melt-quenched amorphous Ge27Si22Se51 by ML-r2SCAN+D3 (remark: a learned potential made the glass) => formation energy -0.18 eV/atom
melt-quenched amorphous Ge24Si13Te18Se45 by ML-r2SCAN+D3 (remark: a learned potential made the glass) => formation energy -0.18 eV/atom
melt-quenched amorphous Ge11S89 by ML-r2SCAN+D3 (remark: a learned potential made the glass) => formation energy -0.05 eV/atom
amorphous Mg62Sb21Al17 oxide by ML-r²SCAN (remark: a learned potential made the glass) => formation energy -2.63 eV/atom
melt-quenched amorphous Ga15Si8Se77 by ML-r2SCAN+D3 (remark: a learned potential made the glass) => formation energy -0.26 eV/atom
melt-quenched amorphous (Ga2O3)0.86(Y2O3)0.14 by ML-r²SCAN (remark: a learned potential made the glass) => formation energy -2.43 eV/atom
amorphous La49As47Ta4 oxide by ML-r²SCAN (remark: a learned potential made the glass) => formation energy -2.85 eV/atom
amorphous Ge22Sb13Se65 by ML-r2SCAN+D3 (remark: a learned potential made the glass) => formation energy -0.19 eV/atom
melt-quenched amorphous Mg0.61Si0.39O0.846N0.363 by ML-r²SCAN (remark: a learned potential made the glass) => formation energy -2.32 eV/atom
melt-quenched amorphous As10Sb20Se70 (at.%) by ML-r2SCAN+D3 (remark: a learned potential made the glass) => formation energy -0.04 eV/atom
melt-quenched amorphous (MgO)0.617(Al2O3)0.143(TiO2)0.126(SiO2)0.114 by ML-r²SCAN (remark: a learned potential made the glass) => formation energy -2.98 eV/atom
melt-quenched amorphous Ga5Sb25S70 by ML-r2SCAN+D3 (remark: a learned potential made the glass) => formation energy -0.16 eV/atom
amorphous Sc41Si32Al27 oxynitride with 22% N by ML-r²SCAN (remark: a learned potential made the glass) => formation energy -2.82 eV/atom
melt-quenched amorphous (SiO2)0.601(Al2O3)0.238(La2O3)0.161 by ML-r²SCAN (remark: a learned potential made the glass) => formation energy -3.20 eV/atom
amorphous Ga11Ge9Te80 by ML-r2SCAN+D3 (remark: a learned potential made the glass) => formation energy -0.01 eV/atom
melt-quenched amorphous As43Te4S53 by ML-r2SCAN+D3 (remark: a learned potential made the glass) => formation energy -0.04 eV/atom
melt-quenched amorphous Ge7As12Te32S49 by ML-r2SCAN+D3 (remark: a learned potential made the glass) => formation energy -0.02 eV/atom
melt-quenched amorphous Si42S58 by ML-r2SCAN+D3 (remark: a learned potential made the glass) => formation energy -0.50 eV/atom
amorphous As89La11 oxynitride with 20% N by ML-r²SCAN (remark: a learned potential made the glass) => formation energy -1.70 eV/atom
amorphous Si60Al40 oxynitride with 9% N by ML-r²SCAN (remark: a learned potential made the glass) => formation energy -2.77 eV/atom
melt-quenched amorphous (SiO2)0.658(Al2O3)0.29(TiO2)0.052 by ML-r²SCAN (remark: a learned potential made the glass) => formation energy -3.00 eV/atom
melt-quenched amorphous (Ta2O5)0.293(SiO2)0.48(TiO2)0.187(Y2O3)0.04 by ML-r²SCAN (remark: a learned potential made the glass) => formation energy -2.98 eV/atom
melt-quenched amorphous (GeO2)0.62(SrO)0.3(MgO)0.08 by ML-r²SCAN (remark: a learned potential made the glass) => formation energy -2.47 eV/atom
melt-quenched amorphous Ga4Ge15Se81 by ML-r2SCAN+D3 (remark: a learned potential made the glass) => formation energy -0.10 eV/atom